Estimates from a network trained on simulations for materials that may not exist

Ag$_3$Ba$_5$ (No. 140); ML-r2SCAN; intraband plasma frequency: 1.8 eV
interface of Ge with In$_{0.375}$Al$_{0.625}$As$_{0.375}$P$_{0.625}$, coherently strained to (001)-oriented GaAs; ML-HSE06+SOC (remark: this method failed a lab check); conduction band step from the first layer to the second layer: 0.1 eV
a-Si$_{0.69}$Mg$_{0.31}$O$_{1.69}$; an ML model of a learned potential; ρ: 2.4 g/cm3
NbFe2Si (Pmmn), (111) surface; ML-r2SCAN; specific surface energy: 2.3 J/m2
(010)-oriented BO$_3$Pr surface (No. 70); ML-r2SCAN (remark: 4f levels left out); valence band maximum below the vacuum level: 6.2 eV
CsDyS$_3$Zn (No. 63); ML-r2SCAN and r2SCAN+rVV10; ε$_s$: 10
At$_3$CaLi (No. 36); ML-r2SCAN+rVV10; ε$_s$: 7
BiPO4 (I41/amd), (101) surface; ML-r2SCAN; specific surface energy: 0.5 J/m2
CoNi$_2$Zn$_8$ (No. 71); ML-PBEsol; E$_f$: -0.1 eV per atom
Ba$_2$NP (No. 166); ML-r2SCAN+rVV10; shear modulus: 17 GPa
(110)-oriented Fe$_4$InSi$_{12}$ surface (No. 12); an ML model of the study of adsorption in HSE06+D4 (starting from r2SCAN's structures); ΔE$_{ads}$(CO) at the HSE06-D4 level: -1.8 eV
InMo2N3 (R-3m), In and Mo on each other's sites, charge: 0; ML-r2SCAN; formation energy of a close antisite pair: 4.0 eV
(100)-oriented Cr$_2$Ti surface (No. 69); ML-r2SCAN; specific surface energy: 2.3 J/m2
a-In$_{21}$Se$_{38}$Si$_{10}$Te$_{31}$; ML-r2SCAN with HSE06's shift (remark: a learned potential made the glass; this method failed a lab check); estimated optical band gap (Tauc): 1.1 eV
CrNa$_4$O$_5$ (No. 79); ML-r2SCAN+U; hole effective mass m$_p$*: 14 m_0
VAgN2 (R-3m); ML-r2SCAN, quasi-harmonic to first order; α$_V$/3 at 300 K (r2SCAN): 12 ppm/K
interface of InGaAs (In content 87.5%) with InAlP (In content 68.75%), coherently strained to (001)-oriented GaP; ML-HSE06+SOC (remark: this method failed a lab check); valence band step from the second layer to the first layer: 0.9 eV
Al$_4$As$_4$BeTe (No. 44), V$_{Te}$; ML-HSE06 (remark: further charges may be stable); charge-state transition level (0/-) referenced to the VBM: 1.5 eV
CoSi$_2$ on N-terminated diamond(110); ML-r2SCAN with HSE06 band edges (remark: this method failed a lab check); n-type SBH: 2.5 eV
ZnS/Hg0.25Zn0.0625Cd0.6875Te on InSb(110); ML-HSE06+SOC (remark: this method failed a lab check); valence band step from the second layer to the first layer: -0.5 eV
Mn3InCoSnN2 (Cm); ML-r2SCAN; E$_f$: -0.2 eV per atom
NiSc on amorphous HfO2 with 4.5 O/nm² between them; ML-r2SCAN (remark: a learned potential made the glass); work of separation with slabs frozen at the interface geometry: 3.8 J/m2
MgHgCa2Se4 (I-42m), Li on Hg's site; ML-r2SCAN+rVV10 with HSE06 band edges (remark: further charges may be stable); charge-state transition level (0/-) referenced to the VBM: 0.7 eV
Pm7HfTi2Si7Ni4 (P2/m); ML-r2SCAN; bulk modulus B$_0$: 95 GPa
a-AlHfSiO$_x$N$_y$ (Al:Hf:Si = 42:37:21, O:N = 76:24); ML-r2SCAN (remark: a learned potential made the glass); ε$_s$: 12
Ca$_3$Ti$_2$O$_7$(100) (Cmc2$_1$)/Sb$_2$TeSe$_2$(0001) (R3m); ML-r2SCAN+rVV10 (remark: this method failed a lab check); separation work: 0.3 J/m2
CrNiPbF11 (P213), F migration by the vacancy mechanism, charge: -1, path: the easiest; ML-r2SCAN+U on a learned potential's paths; migration barrier E$_m$: 0.5 eV
amorphous SiO2/HfO2 with an oxide layer of 50% Gd and 50% Zr; ML-r2SCAN (remark: a learned potential made the glass; this method failed a lab check; the HfO2 is largely crystalline); Vth change: -0.26 V
Nd$_2$SeTe$_2$ (No. 166), Nd hopping between interstitial positions, ion charge: 3, path: the easiest; ML-r2SCAN+rVV10 on a learned potential's paths; migration barrier E$_m$: 1.5 eV
(0001)-oriented B$_4$KLi$_3$O$_8$ surface (No. 148), from the bulk band edges; ML-HSE06; valence band maximum below the vacuum level: 5.8 eV
Na$_3$NbSe$_4$ (No. 43); ML-r2SCAN+rVV10; estimated E$_g$: 1.9 eV
BaO$_6$Sr$_5$ (No. 12); ML-r2SCAN; ε$_s$: 22